This document contains no calculations or measurements, only machine-learned estimates of what each named method would give. Some random noise has been added.

The surrogate r²SCAN number for the work of separation after relaxation of corundum-structured Al2O3(11-20) covered first with Cl at an areal density of 11.2 nm^-2 and then with Pd(001) (remark: not checked against measurements) is 0.3 J/m2.
For the Cd(0001)-on-Al-terminated Ti2AlN(0001) interface carrying 3.7 atoms of C per square nanometre (remark: this method has passed no lab check, and failed one on pairs that react), we find the surrogate r²SCAN+rVV10 interfacial work of separation (both surfaces relaxed, impurity retained by the one that binds it more strongly) to be 1.0 J/m2.
In the surrogate r²SCAN+rVV10 description of Pb(001) bonded to rock salt-structured TaN(110) with 1.3e15 Cr atoms per square centimetre in between (remark: this method has passed no lab check, and failed one on pairs that react), the impurity-modified work of separation is 2.15 J/m2.
Q: What is the surrogate r²SCAN work of separation for a layer of Sn(100) on a substrate of LaGaO3(120) with C at a coverage of 1.25 ML sandwiched between them (remark: not checked against measurements)? A: 0.1 J/m2.
If you need the relaxed separation energy per unit area for the Pt(001)/rutile-structured TiO2(100) interface with a sheet density of 1.4e15 Mn atoms per cm² (remark: not checked against measurements), surrogate r²SCAN gives about 1.93 J/m2.
The surrogate r²SCAN value of the relaxed work of adhesion for the Sn(100)/AlF3(01-12) interface after the addition of an amount of F equivalent to 0.60 ML (remark: not checked against measurements) is 0.71 J/m2.
Surrogate r²SCAN+rVV10 predicts the relaxed separation work (lower of the values for leaving the impurity on the film or on the substrate) for the interface between Cd(0001) and SnO(001) containing F at a dose of 7.8e14 cm^-2 (remark: this method failed a lab check: a work of adhesion's change between two substrates) to be 0.5 J/m2.
The surrogate r²SCAN number for the impurity-modified work of separation of the Rh(001)/ZnGa2O4(001) interface after the addition of Cl at 11.6 atoms per nm² (remark: not checked against measurements) is 0.3 J/m2.
In this work, the work of separation for the Cd(0001)/ReB2(10-10) junction incorporating 1.00 ML of Mn (remark: not checked against measurements) at the surrogate r²SCAN level is 2.7 J/m2.
Surrogate r²SCAN+rVV10 relaxed work of adhesion for Sn(100)/B-terminated HfB2(0001) with an amount of F equivalent to 1/2 ML between film and substrate (remark: this method has passed no lab check, and failed one on pairs that react): 1.8 J/m2.
The table lists the surrogate r²SCAN+rVV10 relaxed work of adhesion for Pt(111) in contact with Ti-terminated Ti2AlC(0001) across an interface containing O at 10.6 atoms per nm² (remark: this method has passed no lab check, and failed one on pairs that react) as about 0.7 J/m2.
For reference, the surrogate r²SCAN relaxed work of separation (cost per unit area of detaching the film, with the impurity on the more favourable face) for the Ta(110)/bixbyite-structured In2O3(110) interface after the addition of 4.1e14 S atoms per square centimetre (remark: not checked against measurements) is 1.1 J/m2.
Property: relaxed adhesion energy (work per area to split the interface, minimized over which surface keeps the impurity); system: a film of Ir(001) on NaF(001) with 0.31 ML of Ti at the interface (remark: not checked against measurements); surrogate r²SCAN value: 1.02 J/m2.
The surrogate r²SCAN result for the relaxed interfacial work of separation of the Ni(001)/rutile-structured TiO2(110) stack with C at a coverage of 1/4 ML between the layers (remark: not checked against measurements) is 1.0 J/m2.
